Estimates, from a fitted model

For each compound: ML-estimated forbidden gap [electron volts]; ML-estimated total thermal conductivity [W/(m K)]; ML-estimated energy of formation [eV/atom]
NaZnAsS3, 2.50 1.08 -0.74
ZnO0.8S0.2, 2.90 11.1 -1.6
WS1.95O0.05, 2.09 86 -0.9
GeI3Rb3, 2.28 0.377 -1.2
MnAg2PtO4, 1.45 3.92 -0.9
Mn0.77Mg0.23V2Se4, 0.66 1.97 -0.9
CuIn0.07Ga0.93S1.88Se0.12, 2.29 3.60 -0.73
Sb2Te2.8S0.2 (C2/m, monoclinic), 0.39 0.92 -0.12